Estimates for ideal, clean interfaces

ML-predicted r2SCAN+rVV10 gives NaCl-type ThGe(100) grown on bcc Li(111) an ideal work of separation of 1.4 J m-2.
ML-predicted r2SCAN+rVV10 predicts that cubic YB12(110) grown on cubic MgPd(110) has an ideal work of separation of 2.9 J m-2.
ML-predicted r2SCAN+rVV10 predicts that body-centered tetragonal In(110) grown on tetragonal PbClF(001) (remark: this method failed a lab check: work of separation) has an ideal work of separation of 0.3 J m-2.
ML-predicted r2SCAN+rVV10 predicts that fcc Cu(110) grown on NaCl-type HoN(100) (remark: this method failed a lab check: work of separation) has an ideal work of separation of 1.8 J m-2.
ML-predicted r2SCAN+rVV10 predicts that 413 MAX phase AlTi4N3(0001) grown on monoclinic CoGe(100) has an ideal work of separation of 4.2 J m-2.
ML-predicted r2SCAN+rVV10 gives hexagonal FeSn(20-21) grown on orthorhombic IrSi(101) an ideal work of separation of 2.4 J m-2.
ML-predicted r2SCAN+rVV10 predicts that cubic Ca(100) grown on bcc Cs(100) has an ideal work of separation of 0.3 J m-2.
ML-predicted r2SCAN+rVV10 gives orthorhombic YSi(010) grown on α-Al(111) an ideal work of separation of 1.8 J m-2.
ML-predicted r2SCAN+rVV10 predicts that monoclinic TaSe3(001) grown on cubic ZrO2(110) (remark: this method failed a lab check: work of separation) has an ideal work of separation of 0.5 J m-2.
ML-predicted r2SCAN+rVV10 predicts that hexagonal LaGa2(0001) grown on monoclinic NbTe2(20-1) has an ideal work of separation of 1.9 J m-2.
ML-predicted r2SCAN+rVV10 predicts that monoclinic ZrTe3(001) grown on hexagonal Pr(0001) has an ideal work of separation of 1.8 J m-2.
ML-predicted r2SCAN+rVV10 predicts that monoclinic HgCdO2(11-1) grown on cubic CdTe(110) has an ideal work of separation of 0.7 J m-2.
ML-predicted r2SCAN+rVV10 gives B1 KI(100) grown on monoclinic TiS3(101) an ideal work of separation of 0.2 J m-2.
ML-predicted r2SCAN+rVV10 gives orthorhombic LaInO3(100) grown on cubic Na2S(110) an ideal work of separation of 0.8 J m-2.
ML-predicted r2SCAN+rVV10 gives P-3m1 Tm2O2S(0001) on P3121 AlPO4(0001) an ideal work of separation of 1.4 J m-2.
ML-predicted r2SCAN+rVV10 predicts that the interface between Ca(111) and Sn-terminated Zr2SnC(0001) (remark: this method has passed no lab check, and failed one on pairs that react) has an ideal work of separation of 2.4 J m-2.